Approximate values from a learned model for known or invented materials:

- amorphous Hf69Y26Sr5 oxide: ML-r2SCAN+rVV10 (remark: a learned potential made the glass) mass density 8.13 g cm⁻³
- amorphous Ni53W38B9: ML-DFT (r2SCAN) (remark: a learned potential made the glass) mass density 13.97 g cm⁻³
- amorphous Ge52S48: ML-r2SCAN+rVV10 (remark: a learned potential made the glass) mass density 3.73 g cm⁻³
- melt-quenched amorphous Ge<sub>24</sub>As<sub>45</sub>Se<sub>28</sub>S<sub>3</sub> (at.%): ML-r2SCAN+rVV10 (remark: a learned potential made the glass) mass density 4.60 g cm⁻³
- melt-quenched amorphous SnO<sub>2</sub>–In<sub>2</sub>O<sub>3</sub>–WO<sub>3</sub>–CaO (63.2 mol% SnO<sub>2</sub>, 14.9 mol% In<sub>2</sub>O<sub>3</sub>, 12.6 mol% WO<sub>3</sub>, 9.2 mol% CaO): ML-r2SCAN+rVV10 (remark: a learned potential made the glass) mass density 6.49 g cm⁻³
- amorphous Hf71Sr23Zr6 oxide: ML-r2SCAN+rVV10 (remark: a learned potential made the glass) mass density 7.95 g cm⁻³
- amorphous Ge37La63: ML-r2SCAN+rVV10 (remark: a learned potential made the glass) mass density 6.23 g cm⁻³
- amorphous Nb73La21B6 oxide: ML-r2SCAN+rVV10 (remark: a learned potential made the glass) mass density 4.77 g cm⁻³